Within ML-r2SCAN, amorphous Fe-Co-B (26 at.% Co and 12 at.% B, balance Fe) (remark: a learned potential made the glass) is found to have an E_form of 0.05 eV/atom.

amorphous lanthanum zirconium oxide (La₀.₈₁Zr₀.₁₉O₁.₅₉₅) was studied in ML-r²SCAN+rVV10 (remark: a learned potential made the glass), where its E_form equals -3.69 eV/atom.

Within ML-r²SCAN+rVV10, amorphous S-Sc (8 at.% Sc, balance S) (remark: a learned potential made the glass) is found to have an E_form of -0.17 eV/atom.

Within ML-r²SCAN+rVV10, amorphous titanium phosphorus hafnium boron oxide (P/(Ti+P+Hf+B) = 0.29, Hf/(Ti+P+Hf+B) = 0.1, B/(Ti+P+Hf+B) = 0.1) (remark: a learned potential made the glass) is found to have an E_form of -3.01 eV/atom.

Within ML-r²SCAN+rVV10, amorphous Se-P-Nb (32 at.% P and 18 at.% Nb, balance Se) (remark: a learned potential made the glass) is found to have an E_form of -0.35 eV/atom.

amorphous gallium tin tantalum tungsten oxide (Sn/(Ga+Sn+Ta+W) = 0.29, Ta/(Ga+Sn+Ta+W) = 0.23, W/(Ga+Sn+Ta+W) = 0.13) was studied in ML-r²SCAN+rVV10 (remark: a learned potential made the glass), where its E_form equals -2.22 eV/atom.

Within ML-r²SCAN+rVV10, amorphous Te-Sn-Sb (13 at.% Sn and 7 at.% Sb, balance Te) (remark: a learned potential made the glass) is found to have an E_form of 0.03 eV/atom.

Within ML-r²SCAN+rVV10, amorphous strontium hafnium tungsten oxide (Hf/(Sr+Hf+W) = 0.2, W/(Sr+Hf+W) = 0.17) (remark: a learned potential made the glass) is found to have an E_form of -3.17 eV/atom.

amorphous tin aluminum tungsten oxide (Sn₀.₇₆Al₀.₁₄W₀.₁O₂.₀₃) was studied in ML-r²SCAN+rVV10 (remark: a learned potential made the glass), where its E_form equals -1.96 eV/atom.

Within ML-r²SCAN+rVV10, amorphous Ti63Ta26Zr11 oxide (remark: a learned potential made the glass) is found to have an E_form of -3.26 eV/atom.

Within ML-r²SCAN+rVV10, amorphous Hf52Lu28Zr20 oxide (remark: a learned potential made the glass) is found to have an E_form of -3.74 eV/atom.

Within ML-r²SCAN+rVV10, amorphous MgZnON (29.4 at.% Mg, 21.3 at.% Zn, 46.9 at.% O and 2.5 at.% N) (remark: a learned potential made the glass) is found to have an E_form of -2.17 eV/atom.